Estimates for ideal, clean interfaces

When fcc cobalt(111)/hexagonal strontium(0001) is calculated with ML-predicted r2SCAN+rVV10, the work of separation W_sep is 2.2 J m⁻².
We ran ML-predicted r2SCAN+rVV10 on Im-3m Na(110) on R-3m NaTmS2(0001) (remark: this method failed a lab check: work of separation) and found that its work of separation W_sep is 0.6 J m⁻².
When β′-TaRu(111)/cubic TbHg(110) is calculated with ML-predicted r2SCAN+rVV10, the work of separation W_sep is 3.3 J m⁻².
We ran ML-predicted r2SCAN+rVV10 on cubic dititanium carbide (100)/PbFCl-type barium hydride chloride (001) (remark: this method failed a lab check: work of separation) and found that its work of separation W_sep is 0.6 J m⁻².
We ran ML-predicted r2SCAN+rVV10 on Tl(0001) on B-ended ReB2(0001) (rhenium diboride structure) (remark: this method has passed no lab check, and failed one on pairs that react) and found that its work of separation W_sep is 1 J m⁻².
We ran ML-predicted r2SCAN+rVV10 on Pm-3m CoGa(110) on Pm-3n Mo3Si(110) and found that its work of separation W_sep is 4.4 J m⁻².
We ran ML-predicted r2SCAN+rVV10 on lanthanum indate (010) (orthorhombic perovskite structure) with a lanthanum(001) overlayer (remark: this method failed a lab check: a work of adhesion's change between two substrates) and found that its work of separation W_sep is 3.9 J m⁻².
We ran ML-predicted r2SCAN+rVV10 on orthorhombic SrSn(111)/cubic lead sulfide (100) (remark: this method failed a lab check: work of separation) and found that its work of separation W_sep is 0.8 J m⁻².
We ran ML-predicted r2SCAN+rVV10 on cubic iridium(100)/orthorhombic lanthanum yttrium oxide (100) (remark: this method failed a lab check: work of separation) and found that its work of separation W_sep is 2 J m⁻².
We ran ML-predicted r2SCAN+rVV10 on α2-Ti3Al(10-10)/cubic yttrium phosphide (100) and found that its work of separation W_sep is 2.3 J m⁻².
When orthorhombic ZrPtGe(100)/rhombohedral lanthanum aluminate (01-12) is calculated with ML-predicted r2SCAN+rVV10 (remark: this method failed a lab check: work of separation), the work of separation W_sep is 2.1 J m⁻².
When monoclinic niobium triselenide (001)/tetragonal Ba2ZnN2(101) is calculated with ML-predicted r2SCAN+rVV10 (remark: this method failed a lab check: work of separation), the work of separation W_sep is 0.7 J m⁻².